triclinic HfZrO4(001) [baddeleyite (001)]/cubic La2Hf2O7(110) | ML-r2SCAN+rVV10 with HSE06 band edges | hole barrier from HfZrO4 into La2Hf2O7 -0.23 eV
orthorhombic InVO4(011)/tetragonal Rb2CaH4(001) | ML-r2SCAN+rVV10 with HSE06 band edges | hole barrier from InVO4 into Rb2CaH4 -2.50 eV
R-3c AlF3(01-12) on P41212 TeO2(110) | ML-r2SCAN+rVV10 with HSE06 band edges | hole barrier from AlF3 into TeO2 -5.78 eV
trigonal GeO2(10-10)/orthorhombic Ta3N5(001) | ML-r2SCAN+rVV10 with HSE06 band edges | hole barrier from GeO2 into Ta3N5 -2.32 eV
I-42m Cu2ZnGeS4(110) on F-43m GaAs(110) | ML-r2SCAN+rVV10 with HSE06 band edges | hole barrier from Cu2ZnGeS4 into GaAs -0.65 eV
rhombohedral AlF3(10-14)/β-TeO3(10-11) | ML-r2SCAN+rVV10 with HSE06 band edges | hole barrier from AlF3 into TeO3 -2.21 eV
P63/mmc LiNbO2(0001) on F-43m InP(110) | ML-r2SCAN+rVV10 with HSE06 band edges | hole barrier from LiNbO2 into InP 1.38 eV
P-3m1 SrMg2Sb2(0001) on Pnma SrZnO2(001) | ML-r2SCAN+rVV10 with HSE06 band edges | hole barrier from SrMg2Sb2 into SrZnO2 2.94 eV
cubic RbF(100)/tetragonal CuGaSe2(110) | ML-r2SCAN+rVV10 with HSE06 band edges | hole barrier from RbF into CuGaSe2 -2.91 eV
R-3 CrI3(0001) on P63/mmc WS2(0001) | ML-r2SCAN+rVV10 with HSE06 band edges | hole barrier from CrI3 into WS2 -0.61 eV
orthorhombic LiC(011)/trirutile MgTa2O6(101) | ML-r2SCAN+rVV10 with HSE06 band edges | hole barrier from LiC into MgTa2O6 0.72 eV
hexagonal MoSe2(0001)/tetragonal SnO2(110) | ML-r2SCAN+rVV10 with HSE06 band edges | hole barrier from MoSe2 into SnO2 3.04 eV